Machine-learning estimates, not calculations

According to estimated HSE06, Be on Hf's site next to interstitial Cu in HfZrO4 (Pc) (an ordered alloy) (remark: shallow levels aren't counted) has an Ec − ε(+/0) of 4.41 eV.